Estimated by a model fitted to DFT

Within estimated r2SCAN+rVV10, the interface between AgMg(110) and HfO2(001) (baddeleyite type) (remark: this method failed a lab check: a work of adhesion's change between two substrates) is found to have an interface separation energy of 1.19 J m-2.
I4/mmm SrGa4(101) with an Im-3m Li(110) overlayer was studied in estimated r2SCAN+rVV10, where its work of separation per unit area equals 1.89 J m-2.
Within estimated r2SCAN+rVV10, Fd-3m ZrW2(111) with a Pm-3m ScPt(111) overlayer is found to have a work of separation per unit area of 4.1 J m-2.
Within estimated r2SCAN+rVV10, P63/mmc V2AlC(0001) on Fd-3m MgAl2O4(111) (remark: this method failed a lab check: work of separation) is found to have a work of separation per unit area of 3.07 J m-2.
Within estimated r2SCAN+rVV10, Pna21 BiInO3(100) with a Fd-3m ZnAl2O4(110) overlayer is found to have a work of separation per unit area of 2.79 J m-2.
Within estimated r2SCAN+rVV10, Fm-3m TaN(100) with a P63/mmc PtSn(10-11) overlayer is found to have a work of separation per unit area of 2.12 J m-2.
Within estimated r2SCAN+rVV10, Rh(111) on AlN(11−20) (wurtzite structure) (remark: this method failed its lab check) is found to have an interface separation energy of 2.54 J m-2.
Cmcm TiSi2(001) on P-3m1 NiTe2(0001) was studied in estimated r2SCAN+rVV10, where its work of separation per unit area equals 1.05 J m-2.
P63/mmc PdTe(0001) with a Fm-3m TiN(100) overlayer was studied in estimated r2SCAN+rVV10, where its work of separation per unit area equals 1.59 J m-2.
Pm-3m HfIr3(111) with a P4/mmm FePd(101) overlayer was studied in estimated r2SCAN+rVV10, where its work of separation per unit area equals 4.47 J m-2.
Pnma SrZrO3(010) with a C2/c V2Se9(110) overlayer was studied in estimated r2SCAN+rVV10, where its work of separation per unit area equals 0.5 J m-2.
Fm-3m Al(110) with an I4/mmm VNi3(101) overlayer was studied in estimated r2SCAN+rVV10, where its work of separation per unit area equals 5.05 J m-2.
Within estimated r2SCAN+rVV10, Pnma Nb2C(100) with a Cmcm SrSn(001) overlayer is found to have a work of separation per unit area of 2.11 J m-2.
Within estimated r2SCAN+rVV10, P-6m2 WC(10-10) on Fm-3m Li3Sb(100) (remark: this method failed a lab check: work of separation) is found to have a work of separation per unit area of 1.27 J m-2.
the interface between Ga(010) and CrB-type YSi(010) was studied in estimated r2SCAN+rVV10 (remark: this method has passed no lab check, and failed one on pairs that react), where its interface separation energy equals 1.9 J m-2.
I4/mmm Ba2HfS4(001) with a Fm-3m VH2(111) overlayer was studied in estimated r2SCAN+rVV10 (remark: this method failed a lab check: work of separation), where its work of separation per unit area equals 0.58 J m-2.
Pnma BaCu2Se2(101) with a Fm-3m LaH2(111) overlayer was studied in estimated r2SCAN+rVV10 (remark: this method failed a lab check: work of separation), where its work of separation per unit area equals 1.42 J m-2.
P-3m1 Ta2C(01-11) with a P6/mmm SrPd5(0001) overlayer was studied in estimated r2SCAN+rVV10, where its work of separation per unit area equals 4.2 J m-2.
P63/mcm Hf5Ge3(0001) on R-3m Bi(0001) was studied in estimated r2SCAN+rVV10, where its work of separation per unit area equals 1.88 J m-2.
Within estimated r2SCAN+rVV10, R-3m RbErS2(0001) with a P4132 Nb3Al2C(110) overlayer (remark: this method failed a lab check: work of separation) is found to have a work of separation per unit area of 0.41 J m-2.
Within estimated r2SCAN+rVV10, P63/mcm Zr5Si3(10-10) on Fm-3m ErAs(100) is found to have a work of separation per unit area of 2.3 J m-2.
Within estimated r2SCAN+rVV10, the interface between Al(111) and GeO2(110) (rutile type) (remark: this method failed a lab check: a work of adhesion's change between two substrates) is found to have an interface separation energy of 1.46 J m-2.
P63/mmc Cd(0001) with a Pm-3m SrTl(110) overlayer was studied in estimated r2SCAN+rVV10, where its work of separation per unit area equals 1.22 J m-2.
F-43m ZnTe(110) with a P-3m1 Ag2F(10-10) overlayer was studied in estimated r2SCAN+rVV10 (remark: this method failed a lab check: work of separation), where its work of separation per unit area equals 0.77 J m-2.
P6/mmm MgB2(10-10) with an I4/mmm HfH2(101) overlayer was studied in estimated r2SCAN+rVV10, where its work of separation per unit area equals 3.57 J m-2.
the interface between Ir(111) and wurtzite-type BeO(11−20) was studied in estimated r2SCAN+rVV10 (remark: this method failed a lab check: a work of adhesion's change between two substrates), where its interface separation energy equals 0.84 J m-2.
the interface between Hf(0001) and B-ended aluminium diboride-type HfB2(0001) was studied in estimated r2SCAN+rVV10 (remark: this method has passed no lab check, and failed one on pairs that react), where its interface separation energy equals 7.71 J m-2.
F-43m BP(111)B with a P63/mmc Dy(0001) overlayer was studied in estimated r2SCAN+rVV10 (remark: this method failed a lab check: work of separation), where its work of separation per unit area equals 3.64 J m-2.
Within estimated r2SCAN+rVV10, Fm-3m Mg2Si(110) with a Pm-3m TiIr3(100) overlayer (remark: this method failed a lab check: work of separation) is found to have a work of separation per unit area of 3.84 J m-2.
I4/mcm Zr2Ni(211) with a Pm-3m FeRh(100) overlayer was studied in estimated r2SCAN+rVV10, where its work of separation per unit area equals 4.08 J m-2.
Within estimated r2SCAN+rVV10, P-421m BaTe3(100) with a P212121 GeF2(101) overlayer is found to have a work of separation per unit area of 0.22 J m-2.
Within estimated r2SCAN+rVV10, R-3m CaGa2As2(11-20) with a F-43m GaSb(100) overlayer is found to have a work of separation per unit area of 0.85 J m-2.